# Output of a DFT surrogate for real and hypothetical materials (not first-principles results)

Within ML-r²SCAN+rVV10, B24As3P (R3m, No. 160) is found to have a m_h* of 0.75 m_e.
La at the Ca position (La_Ca) in Ca2Bi2Se5 (P-3m1, No. 164) (in the growth limit that most favours this defect) was studied in ML-r²SCAN+rVV10 with HSE06 band edges (remark: further charges may be stable), where its formation energy for E_F in the middle of the band gap equals 0.23 eV.
Within ML-r²SCAN, a (10-1)-oriented surface of Pb7PtCr8O32 (P1, No. 1) is found to have an E_surf of 0.28 J/m2.
MoN/H-terminated diamond (110) was studied in ML-r²SCAN, where its γ_int equals -2.57 J/m2.
Within an ML model of a dielectric-dependent hybrid + spin-orbit coupling, BiScO3/BaHf0.75Sn0.25O3 on LaLuO3(001) (remark: this method failed a lab check) is found to have a valence band lineup (BiScO3 measured from BaHf0.75Sn0.25O3) of 1.02 eV.
amorphous indium-tellurium (54 at.% In and 46 at.% Te) was studied in ML-r²SCAN with HSE06's shift (remark: a learned potential made the glass; this method failed a lab check), where its estimated Tauc gap energy E_T equals 0.52 eV.
Within ML-r²SCAN+U, Sr2TiRh2W3O16 (C2/c, No. 15) is found to have a m_h* of 3.7 m_e.
AgIn2I3 (Pnma, No. 62) was studied in ML-HSE06, where its estimated electronic band gap equals 2.27 eV.
Within ML-r²SCAN, a-Ta17.5Al15.5O67 (remark: a learned potential made the glass) is found to have an energy of formation of -3.01 eV atom⁻¹.
Within ML-r²SCAN, a (010)-oriented surface of TbInSiO5 (Pbca, No. 61) (from the bulk band edges) (remark: 4f levels left out) is found to have an ionisation energy of 7.80 eV.
Within ML-r²SCAN, Pd8Pt2Si (C2/m) is found to have an intrinsic resistivity at 300 K of 22.6 uOhm cm.
amorphous yttrium-tellurium-selenium (7 at.% Y, 52 at.% Te and 41 at.% Se) was studied in ML-r²SCAN with HSE06's shift (remark: a learned potential made the glass; this method failed a lab check), where its estimated Tauc gap energy E_T equals 0.73 eV.
Mg in Ag at 550 K was studied in ML-r²SCAN, where its segregation free energy at grain boundaries (ΔF_seg) equals -0.14 eV.
a 4H-SiC channel with an a-ZrTiO4 dielectric was studied in ML-r²SCAN with hybrid band edges (remark: a learned potential made the glass; this method failed a lab check), where its conduction band lineup (ZrTiO4 measured from 4H-SiC) equals -0.20 eV.
La5IrGa2 (Pbam, No. 55) was studied in ML-r²SCAN, where its plasma frequency equals 2.04 eV.
A (100)-oriented surface of MgZn2S3 (Cmc21, No. 36) was studied in ML-r²SCAN, where its ionisation energy equals 6.77 eV.